Estimated by a model fitted to DFT

Re(0001) on ScB2(10−11) (aluminium diboride structure) was studied in ML-estimated r2SCAN+rVV10 (remark: this method has passed no lab check, and failed one on pairs that react), where its ideal work of separation equals 3.9 J/m².